Learned estimates of DFT results for known or invented materials (not calculations).

Q: What does ML-r2SCAN with HSE06 band edges give for Eu on the Bi site (Eu_Bi) in Bi₄V₂O₁₁ in P1̄, no. 2 (remark: further charges may be stable)?
A: The (0/−) charge transition level above the VBM is 2.37 eV.

Task: estimate the ML-DFT-HSE06 result for Cl on the O site (ClO) in majindeite (Mg₂Mo₃O₈) (remark: further charges may be stable).
Answer: (+/0) charge transition level above the VBM 1.91 eV

Q: What does ML-DFT-r2SCAN give for a dilute Ga solute in Sc in P63/mmc?
A: The enthalpy of dissolution of the solute from its elemental form is -1.26 eV.

Q: What does ML-r2SCAN+rVV10 with HSE06 band edges give for Si(100) [Fd3̄m] on a CaNb₂O₄(010) [Pbcm] substrate?
A: The valence band step from CaNb₂O₄ to Si is -0.27 eV.

Task: estimate the ML-DFT-r2SCAN result for AgBSe₂ in I4̄2d, no. 122.
Answer: clamped-ion dielectric permittivity ε(∞) 8.2

Q: What does ML-r2SCAN+rVV10 with HSE06 band edges give for Rb₂S(111) [Fm3̄m] with a SrPd₅(0001) [P6/mmm] overlayer (remark: this method failed a lab check)?
A: The Schottky barrier to the conduction band is 0.86 eV.

Q: What does ML-DFT-r2SCAN give for magnesium polonide in F4̄3m, no. 216 (temperature: 300)?
A: The average LTC at room temperature excluding isotope scattering, from r2SCAN Boltzmann transport calculations is 8.9 W m-1 K-1.

Task: estimate the ML-r2SCAN with HSE06 band edges result for Ti3Rh5 on AlGaN2(000-1) (remark: this method failed a lab check).
Answer: Schottky barrier to the conduction band 1.85 eV

Task: estimate the ML-DFT-r2SCAN result for VMnGa in Imma, no. 74.
Answer: bare plasma frequency ωpl 2.94 eV

Task: estimate the ML-r2SCAN with HSE06 band edges result for N on the O site (NO) in Cu₄Mo₃OsO₁₂ in P1̄, no. 2 (remark: further charges may be stable).
Answer: (0/−) charge transition level above the VBM 0.24 eV

Task: estimate the ML-DFT-r2SCAN result for Nb4Fe3Si5 in Amm2.
Answer: bare plasma frequency ωpl 1.64 eV

Task: estimate the ML-DFT-HSE06 result for MgZnTe₂(110) surface in Pmc2₁, no. 26 (from the bulk band edges).
Answer: ionization potential (IP) 6.01 eV